Machine-learning estimates for real and hypothetical materials (not first-principles results).

compound & space group & case & method & τ$_{median}$ of heat-conducting phonons [ps] \\
\hline
N3 Sc1 W1 & P2$_1$/m & at a temperature of 300 K & ML-DFT-r2SCAN & 20 \\